formula & space group & system & theory & remark & (−1/0) level relative to the valence band maximum [eV] \\
\hline
Cs3NbSe4 & Cmc2_1, no. 36 & Cr_{Nb} & ML-HSE06 hybrid DFT & further charges may be stable & 1.37 \\
HfO8W2 & C2/c, no. 15 & V_{Hf} & ML-r²SCAN with HSE06 band edges & further charges may be stable & 1.73 \\
Al2As3K3 & P2_1/m, no. 11 & Si_{As} & ML-DD-RSH-CAM & further charges may be stable & 0.80 \\
CaCuLuS2Se & Cmcm, no. 63 & V_{Ca} & ML-r2SCAN meta-GGA & further charges may be stable & 0.08 \\
Ca2O4Ti & Pnma, no. 62 & Cl_{O} & ML-r²SCAN with HSE06 band edges & further charges may be stable & 5.50 \\
MgO4W & P2/c, no. 13 & N_{O} & ML-r²SCAN with HSE06 band edges & further charges may be stable & 2.15 \\
N2SiSr & P2_1/c, no. 14 & Si_{N} & ML-r²SCAN with HSE06 band edges & further charges may be stable & 1.85 \\
BaGeS4Si & P2_1/m, no. 11 & N_{S} & ML-r²SCAN+rVV10 with HSE06 band edges & further charges may be stable & 1.09 \\
Cl6PtRb2 & Fm-3m, no. 225 & S_{Cl} & ML-HSE06 hybrid DFT & further charges may be stable & 3.00 \\
CdMgSSe & R3m, no. 160 & N_{Se} & ML-HSE06 hybrid DFT & further charges may be stable & 0.39 \\
S3SeSr4 & P4/mmm, no. 123 & O_{S} & ML-r²SCAN+rVV10 with HSE06 band edges & further charges may be stable & 3.69 \\
Bi2ZrO5 & P-1 & interstitial Bi & ML-DD-RSH-CAM & further charges may be stable & 3.18 \\
C4N4PtRb2 & Imma, no. 74 & H_{i} & ML-DD-RSH-CAM & further charges may be stable & 4.72 \\
RbPaAs2 & R-3m & Sn on As's site & ML-r²SCAN with HSE06 band edges & further charges may be stable & 0.77 \\
HfO2 & P2_1/c, no. 14 & La_{Hf} & ML-r2SCAN meta-GGA & further charges may be stable & 0.69 \\
Cu2Ga2Se3Te & C2, no. 5 & V_{Cu} & ML-HSE06 hybrid DFT & further charges may be stable & 0.03 \\
CaGeO3 & P-1, no. 2 & Ga_{Ge} & ML-HSE06 hybrid DFT & further charges may be stable & 1.37 \\
K3Si6H7OsRu2 & P-1 & Si vacancy & ML-HSE06 hybrid DFT & further charges may be stable & 1.37 \\
Ac3N11Si6 & Pmmn, no. 59 & V_{Ac} & ML-r²SCAN with HSE06 band edges & further charges may be stable & 0.67 \\
IrSb2 & P2_1/c, no. 14 & Bi_{Sb} & ML-DD-RSH-CAM & further charges may be stable & 0.60 \\
Lu6O12W & R-3, no. 148 & H_{i} & ML-DD-RSH-CAM & further charges may be stable & 4.95 \\
AlGa3N4 & P-43m, no. 215 & Si_{Al} & ML-r²SCAN with HSE06 band edges & further charges may be stable & 3.96 \\
InSb & P4bm, no. 100 & Mg_{In} & ML-DD-RSH-CAM & further charges may be stable & 0.02 \\
Mg6O8Ti & Fm-3m, no. 225 & Li_{Mg} & ML-DD-RSH-CAM & further charges may be stable & 2.02 \\